orthorhombic O4PdZn2(010) slab (Imma) by ML-r2SCAN+rVV10 → specific surface energy 1.63 J/m²
amorphous Si26.4B7.6Hf2.2O54.2N9.6 by ML-r2SCAN with HSE06's shift (remark: a learned potential made the glass; this method failed a lab check) → estimated optical band gap (Tauc) 5.55 eV
HfW2 on InGaP2(110) by ML-r2SCAN with HSE06 band edges (remark: this method failed a lab check) → Schottky barrier to the conduction band 0.74 eV
tetragonal Ca2O4Si (I4/mmm), substitutional Li impurity at the Ca site by ML-DD-RSH-CAM (remark: further charges may be stable) → acceptor ionization energy (1-/0) 1.67 eV